Read every value below as a machine-learned estimate of what the stated method would give, not as a calculation or measurement. Some random noise has been added.

Surrogate HSE06 hybrid DFT puts the binding energy of the complex for neutral pair from neutral constituents (positive means attraction) for interstitial C next to interstitial Ru in diamond cubic Si (Fd-3m) at about 1.1 eV.
The interfacial work of separation that surrogate r2SCAN meta-GGA assigns to CuAl2-structured Ta2Si(101) coated with Sb(0001), with F at 14.3 atoms per nm² at the boundary (remark: not checked against measurements) is 0.0 J/m2.
In this work, the pair binding energy (neutral defects, isolated defects minus complex) for N at an interstitial site adjacent to Ta on the Ti site in rutile titanium(IV) oxide at the surrogate HSE06 hybrid DFT level is about 2.6 eV.
[surrogate r2SCAN meta-GGA] The work of separation (relaxed separated slabs minus the joined interface, per unit area, with the impurity on its preferred side) for the Ag(111)/HfO2(111) (baddeleyite type) interface after the addition of B at a coverage of 0.57 ML (remark: not checked against measurements) is about 0.7 J/m2.
For an interface holding F at an areal density of 5.3 nm^-2 between Cu(001) and MnP-structured NiSi(011) (remark: not checked against measurements), the separation energy per unit area (after relaxation, impurity kept on the side that minimizes the energy) expected from surrogate r2SCAN meta-GGA is about 0.6 J/m2.
For an interface between Ir and SiGe(110) containing the N_i defect (remark: an idealized interface), the interface segregation energy (lowest-energy interface site minus semiconductor bulk site) expected from surrogate r2SCAN meta-GGA is -1.39 eV.
The predicted minimum segregation energy (interface minus semiconductor interior, at the most favourable site) for interstitial Ti at the buried interface of ZrGe2 (C49)-covered SiGe(001) (remark: an idealized interface), using surrogate r2SCAN meta-GGA, is about -1.89 eV.
Going by surrogate HSE06 hybrid DFT, the Eb for neutral pair from neutral constituents (positive if bound) for As on O's site next to interstitial F in α-quartz SiO2 (P3221) should be 2.58 eV.
